A machine-learned model estimated all of the following values to approximate the stated functional; they are not calculations or measurements. Some random noise has been added.

Within the ML-estimated r2SCAN approximation, the interface segregation energy (referenced to the dopant inside the semiconductor, negative if the best interface site attracts it) for the N-on-Si substitution placed at the HfGe-on-SiGe(001) interface (remark: an idealized interface) takes the value about -3.50 eV.
System: zinc-blende ZnS containing one N atom in an interstitial position and the Al-on-Zn substitution as nearest neighbours; functional: ML-estimated HSE06; pair binding energy (energy of the isolated neutral defects minus that of the neutral pair): 2.9 eV.
Based on ML-estimated HSE06, the pairwise binding energy for the nearest-neighbour configuration of one Na atom in place of a host Ga atom and B at an interstitial site in zinc-blende GaSb (remark: all defects neutral) is estimated at about 3.6 eV.
The interfacial dopant segregation energy obtained with ML-estimated r2SCAN for As on a host lattice site located at the Ge(001)/Ir2Si (Co2Si type) boundary (remark: an idealized interface) is about -0.9 eV.
The ML-estimated HSE06 prediction for the defect-pair binding energy (all species neutral, positive for attraction) of a complex of Cl at an interstitial site and Ga at a site normally held by Si at nearest-neighbour separation in 3C-SiC is about 1.6 eV.
For the trap binding energy (last interstitial only, all species neutral, positive if trapped) of a vacancy whose nearest neighbours include four Bi in germanium with the Pd interstitial attached, ML-estimated HSE06 yields 0.59 eV.
Here the relaxed interfacial work of separation for Mg(0001) bonded to Sc2O3(110) (bixbyite structure) with 1.2e15 F atoms per square centimetre in between (remark: this method failed a lab check: a work of adhesion's change between two substrates) is given by ML-estimated r2SCAN+rVV10 as 1.30 J/m².
